Estimates for ideal, clean interfaces

crystal; functional; remark; interfacial work of separation [J m-2]
tetragonal YSi2 (001)/PdCoO2 (01-15) stack; ML-r2SCAN+rVV10; -; 3.45
AlAs (100)/AlInAs2 (001) [zincblende (100)] stack; ML-r2SCAN+rVV10; -; 1.56
Fm-3m Ag(100) on Pnma CoB(210); ML-r2SCAN+rVV10; -; 2.59
CoAl (110)–CaMoO4 (112) interface; ML-r2SCAN+rVV10; this method failed a lab check: a work of adhesion's change between two substrates; 0.82
fcc Co (111)/Mg2NF (100) stack; ML-r2SCAN+rVV10; this method failed a lab check: work of separation; 1.56
Ru (10-11)/MoSi2 (101) stack; ML-r2SCAN+rVV10; -; 5.07
HfSi2 (001)/Ir3Ge7 (110) stack; ML-r2SCAN+rVV10; -; 2.57
Nb4AlC3 (0001)/TiTe2 (0001) stack; ML-r2SCAN+rVV10; -; 1.86
Ir (100)/Hf2Te (100) stack; ML-r2SCAN+rVV10; -; 4.06
Cs (100)/GdSb (100) stack; ML-r2SCAN+rVV10; -; 0.81
BP (110)/YScO3 (100) stack; ML-r2SCAN+rVV10; -; 1.46
Al (111)/Pd3P2S8 (0001) stack; ML-r2SCAN+rVV10; this method failed a lab check: work of separation; 0.38